A fitted model's guesses for possibly hypothetical materials (not first-principles results)

Cr4(As2S6)3(100) surface [P2_1/c], from the bulk band edges; ML-HSE06; ionization potential 6.46 eV